Surrogate-model predictions

surrogate r2SCAN+rVV10 gives a CoGe2 (110)/4H SiC (0001)A junction (remark: this method failed a lab check: work of separation) a work of separation per unit area of 3.94 J/m^2. surrogate r2SCAN+rVV10 gives a Ta4AlC3 (0001)/CsPbF3 (110) junction (remark: this method failed a lab check: work of separation) a work of separation per unit area of 0.93 J/m^2.